Wherever a method is named below, the value is a machine-learned estimate of what it would give, not a calculation or measurement. Some random noise has been added.

When Te substituting for O and P on the Sn sublattice in adjacent positions in the SnO2 lattice is treated with ML-HSE06, the binding energy (energy released when two neutral defects form a neutral pair) is 1.6 eV.
Within the ML-HSE06 approximation, the defect binding energy (pair and separate parts all uncharged, positive means bound) for one Ru atom in place of a host C atom adjacent to one Cr atom in an interstitial position in C (Fd-3m) takes the value 4.33 eV.
Result for Si occupying one O site and one Sn atom in place of a host Ti atom on neighbouring sites in anatase TiO2, ML-HSE06 level, pairing energy (isolated neutral defects minus neutral pair, positive if bound): about -0.1 eV.
If you need the neutral binding energy (referenced to the two isolated neutral defects, positive if pairing is favoured) for the centre in InGaAs2 resulting from the capture of one B atom in an interstitial position by the Ga monovacancy, ML-HSE06 gives 3.9 eV.
Checked the ML-HSE06 binding energy (neutral pair relative to its separate neutral parts, positive if bound) for the nearest-neighbour configuration of Cl at an interstitial site and Si on the Be sublattice in BeO (P63mc) and got 5.2 eV.
The ML-HSE06 value of the binding energy (energy released when two neutral defects form a neutral pair) for a defect pair in bulk 2H-WSe2 with an interstitial Hf atom next to one C atom in an interstitial position is about 2.2 eV.
Applied to the nearest-neighbour pair of a single O interstitial and the As_Zr substitutional defect in ZrO2 (P21/c) (remark: all defects neutral), ML-HSE06 gives the pair binding energy as about 2.9 eV.
Property: binding energy (separated minus paired, all defects neutral); system: the first-neighbour pair formed by an interstitial O atom and Ni at an interstitial site in ZrSiO4; ML-HSE06 value: 3.9 eV.
Using ML-HSE06, we find that the neutral-pair binding energy (positive when the pair is more stable than its separate neutral parts) for Mn substituting for Ga next to a single Ge atom replacing Ga in wurtzite GaN is 1.2 eV.
Estimated neutral binding energy (referenced to the two isolated neutral defects, positive if pairing is favoured) for a single H interstitial as a nearest neighbour of one Ta atom in an interstitial position in WSe2 (P63/mmc) (ML-HSE06): about 2.4 eV.
For the Sn vacancy next to Mn on the Sn sublattice in rutile SnO2, the complex binding energy (sum of the two neutral formation energies minus that of the neutral pair) expected from ML-HSE06 is 2.2 eV.
Turning to vanadium at an interstitial site as a nearest neighbour of a single Ga atom replacing Al in AlN, the ML-HSE06 pair stabilization energy (energy saved by combining two neutral defects into a neutral complex) amounts to about 0.9 eV.
The ML-HSE06 result for the pair binding energy (energy of the isolated neutral defects minus that of the neutral pair) of the centre in In0.5Ga0.5As, with In and Ga in alternate (001) planes (the real alloy is mostly random) resulting from the capture of the Ni interstitial by a vacancy on the In sublattice is 2.4 eV.
Method: ML-HSE06; property: neutral complex binding energy; structure: Bi occupying one Si site immediately neighbouring a vacancy left by a missing O atom in α-quartz SiO2; value: 4.81 eV.
The binding energy (energy released when two neutral defects form a neutral pair) obtained with ML-HSE06 for the nearest-neighbour pair of P substituting for N and interstitial B in wurtzite AlN is about 1.7 eV.
